Estimates, from a fitted model

The ML-estimated bulk modulus K of Zn1.98Mg0.75Al0.18N2 takes the value 122 GPa. The ML-estimated bulk modulus K of Ga2Te2S takes the value 39.8 GPa. The ML-estimated bulk modulus K of Sr2BaNi2(GaO4)2 takes the value 180 GPa. The ML-estimated bulk modulus K of C2/c Sr0.707Ca0.303Fe0.01Si0.98Sn1.01O5 takes the value 121 GPa.